formula & space group & theory & predicted smallest valence-to-conduction band separation at the same k-point [eV] \\
\hline
Y$_5$In$_2$P$_6$N$_{17}$ & P-1 & ML-r²SCAN & 3.00 \\
Ca$_2$Zr$_7$O$_{16}$ & R-3 & ML-HSE06 & 5.66 \\